Estimates from a network trained on simulations

When CdFe8CuPt2O15 (space group R3) is calculated with ML-HSE, the predicted band gap is 1.40 eV. When the (101) surface of MgPdF4 (space group I4/mcm) is calculated with ML-r²SCAN, the E_vac − E_VBM is 6.83 eV. We ran ML-r²SCAN on a-Co68K16Y16 (remark: a learned potential made the glass) and found that its formation energy relative to the pure elements is 0.15 eV atom⁻¹. When GeS (space group R3m) is calculated with ML-r²SCAN+rVV10 (remark: without LO-TO splitting), the highest phonon wavenumber at q = 0 (without LO–TO splitting) is 275 cm-1. We ran ML-r²SCAN on Sc2Pd2Ga (space group Immm) and found that its shear modulus μ is 34.6 GPa. When non-crystalline SiO2–TiO2–Nb2O5 (50.8 mol% SiO2, 43.4 mol% TiO2, 5.8 mol% Nb2O5) is calculated with ML-r²SCAN+rVV10 (remark: a learned potential made the glass), the formation energy relative to the pure elements is -3.05 eV atom⁻¹. When a P antisite on the Al site in ordered In0.875Al0.125P (space group F-43m) is calculated with ML-HSE (remark: further charges may be stable), the donor level (1+/0) above Ev is 1.00 eV. When Lu2Mg3Ti12Ga3B6C12 (space group R3m) is calculated with ML-r²SCAN, the electrical resistivity at 300 K is 24.2 uOhm cm. When an InGaAs (6.25% In)/InAlP (12.5% In) heterostructure on InP(001) is calculated with ML-HSE06 + spin-orbit coupling (remark: this method failed a lab check), the valence band discontinuity ΔEv (positive if higher in In0.0625Ga0.9375As) is 0.73 eV. We ran ML-r²SCAN on the La8InAl2 (001) surface (space group Immm) and found that its r²SCAN adsorption energy of H is -0.94 eV. We ran ML-r²SCAN on Rh2Co3IrGa2 (space group P-4m2) and found that its K0 is 220 GPa. When a neutral vacant Be site in ZrWBe (space group P3m1) (at the Be-rich extreme) is calculated with ML-r²SCAN, the formation enthalpy is 1.77 eV.